| Formula | Functional | Remark | Young's modulus E [GPa] |
|---|---|---|---|
| non-crystalline Hf-Zr-O-N (cation ratio Hf:Zr = 52:48, N/(N+O) = 0.5) | ML-r2SCAN+rVV10 | a learned potential made the glass | 158 |
| amorphous Zn57In33Al10 oxide | ML-r2SCAN+rVV10 | a learned potential made the glass | 100 |
| non-crystalline Ag–Se (21 at.% Ag and 79 at.% Se) | ML-r2SCAN+rVV10 | a learned potential made the glass | 23.1 |
| non-crystalline Ga–Ge–As–Te (11 at.% Ga, 20 at.% Ge, 3 at.% As and 66 at.% Te) | ML-r2SCAN+rVV10 | a learned potential made the glass | 22.8 |
| non-crystalline HfYLaOx (Hf:Y:La = 69:17:14) | ML-r2SCAN+rVV10 | a learned potential made the glass | 129 |
| a-Er–Co–B (47 at.% Er, 38 at.% Co and 15 at.% B) | ML-r²SCAN | a learned potential made the glass; the modulus is about 15% above a fully relaxed glass's | 68 |
| amorphous La52Hf31Na17 oxide | ML-r2SCAN+rVV10 | a learned potential made the glass | 86 |
| non-crystalline Nb-Si-Hf-O-N (cation ratio Nb:Si:Hf = 51:44:5, N/(N+O) = 0.22) | ML-r2SCAN+rVV10 | a learned potential made the glass | 96 |